# Predictions of a model fitted to DFT for materials that may not exist

Calculations on ZrGa2 on ZnO(10-10) with ML-r²SCAN with HSE06 band edges (remark: this method failed a lab check) yield a φ<sub>Bn</sub> of -0.4 eV.

With ML-r²SCAN+rVV10, we obtain for the Zr(0001)/LiYF<sub>4</sub>(112) (scheelite structure) interface (remark: this method failed a lab check) a work of separation W<sub>sep</sub> of 1.0 J/m^2.

With an ML model of a learned potential, we obtain for glassy Si<sub>18</sub>Sr<sub>14.3</sub>La<sub>9.6</sub>O<sub>44.7</sub>N<sub>13.4</sub> a specific mass of 4.3 g/cc.

With ML-r²SCAN+rVV10, we obtain for a (100) slab of monoclinic Y<sub>3</sub>CoGa (C2/m) a surface formation energy of 1.1 J/m^2.

With ML-DFT-r2SCAN, we obtain for a (102) slab of tetragonal UNi<sub>2</sub>Sn<sub>2</sub> (I4/mmm) an adsorption energy E<sub>ads</sub> of H at the r2SCAN level of -0.4 eV.

With ML-DFT-HSE06, we obtain for LiLa2Bi7O14 (C2/c) an estimated bandgap of 3.4 eV.

Calculations on glassy Se-Te-Si-Sb (28 at.% Te, 19 at.% Si and 9 at.% Sb, balance Se) with ML-r²SCAN+rVV10 (remark: a learned potential made the glass) yield an elastic modulus of 14 GPa.

Calculations on a (110) slab of triclinic Ca<sub>2</sub>PbZrO<sub>6</sub> (P-1) with ML-RPBE yield a DFT-RPBE adsorption energy E<sub>ads</sub> of Cl of -0.1 eV.

With ML-DFT-r2SCAN, we obtain for melt-quenched amorphous Fe-P-Ta (35 at.% P and 18 at.% Ta, balance Fe) (remark: a learned potential made the glass) a gravimetric density of 9.0 g/cc.

Calculations on the Se–Si antisite pair in orthorhombic Si<sub>4</sub>Se<sub>3</sub> (Pmmn) (charge: 0) with ML-DFT-r2SCAN yield a formation energy of a close antisite pair of 2.5 eV.

Calculations on triclinic Ba<sub>2</sub>Sr<sub>2</sub>GeS<sub>3</sub>F<sub>7</sub> (P-1) with ML-DFT-r2SCAN yield a ΔE<sub>f</sub> of -3.2 eV/atom.

Calculations on orthorhombic Sn<sub>3</sub>O<sub>5</sub> (Pbca) with ML-r²SCAN+rVV10 yield an electron band mass of 0.5 mₑ.

Calculations on tetragonal Y<sub>4</sub>RuZn<sub>3</sub> (P4/mmm) with ML-DFT-r2SCAN yield a bulk modulus B of 74 GPa.

With ML-DFT-r2SCAN, we obtain for rhombohedral Hf<sub>2</sub>MgZr<sub>3</sub>V<sub>2</sub>O<sub>16</sub> (R3m) an electronic contribution to the dielectric constant of 4.6.

Calculations on glassy niobium lanthanum scandium aluminum oxide (Nb<sub>0.4</sub>La<sub>0.38</sub>Sc<sub>0.13</sub>Al<sub>0.09</sub>O<sub>1.9</sub>) with ML-r²SCAN+rVV10 (remark: a learned potential made the glass) yield a gravimetric density of 5.2 g/cc.

Calculations on a (110) slab of tetragonal AgAu<sub>5</sub>P (P4/mmm) with ML-DFT-r2SCAN yield an electron work function of 4.9 eV.

With ML-r²SCAN+rVV10, we obtain for orthorhombic ZrSi<sub>2</sub>(010) on top of cubic ErSb(100) (remark: this method failed a lab check) a work of separation W<sub>sep</sub> of 1.8 J/m^2.

With ML-r²SCAN with HSE06 band edges, we obtain for Zr2Ag on InP(110) (remark: this method failed a lab check) a φ<sub>Bn</sub> of 0.3 eV.

Calculations on tetragonal Rb<sub>2</sub>NbI<sub>2</sub>Cl<sub>4</sub> (I4/mmm) with ML-DFT-HSE06 yield an estimated bandgap of 1.3 eV.

With ML-HSE06 with spin–orbit coupling, we obtain for GaAs<sub>1−x</sub>P<sub>x</sub> (x = 0.875)/Al<sub>x</sub>Ga<sub>1−x</sub>As (x = 0.3125) on GaAs(001) (remark: this method failed a lab check) a CBO (Al<sub>0.3125</sub>Ga<sub>0.6875</sub>As − GaAs<sub>0.125</sub>P<sub>0.875</sub>) of 0.2 eV.

Calculations on the (010) surface of ZrTi5Ni6 (Cmmm) with ML-DFT-r2SCAN yield an electron work function of 3.9 eV.

With ML-HSE06 with spin–orbit coupling, we obtain for In0.5625Ga0.4375As/AlAs on Al0.875Ga0.125P(001) (remark: this method failed a lab check) a CBO (AlAs − In<sub>0.5625</sub>Ga<sub>0.4375</sub>As) of 0.2 eV.

With ML-r²SCAN+rVV10, we obtain for SrAu2SiS4 (I222) a shear modulus of 12 GPa.

With ML-r²SCAN with HSE06 band edges, we obtain for an In-for-Ca substitution in monoclinic Li<sub>4</sub>Ca<sub>2</sub>MgSi<sub>2</sub>N<sub>6</sub> (C2/m) (under the most favorable growth conditions for the defect) (remark: further charges may be stable) a formation energy with the Fermi level at midgap of 1.6 eV.